Estimates, from a fitted model

ML-estimated energy gap [eV]
Ge₂RuN₄Cl₆O₄ 2.52
Cs2Al3AgSe6 2.85
NdIn₀.₁Fe₀.₉O₃ 2.14
Yb₂O₁.₈S₁.₂ 3.47
KTiCu3Tc3Cl13 1.46
Al4C3O14Zn5 5.33
MgSi₀.₈₅Ge₀.₁₅As₂ 1.80
K₉Ba₂La₃Cl₂₂ 6.53
Zn₁.₉₄Cd₀.₀₆SbN₃ 1.64
cubic Cd₀.₈₆Hg₀.₁₄Se (F4̄3m) 1.12
monoclinic Ba₂FeOsO₆ (P2₁/c) 0.94
ZnTa₂SeO₇ 3.71
K₂Be₅Sb₄ 0.91
cubic Na₂SnI₅Br (Fm3̄m) 1.53
Hf₀.₀₂Sc₀.₉₈NiSb 0.30
Zn(CoTe2)2 0.20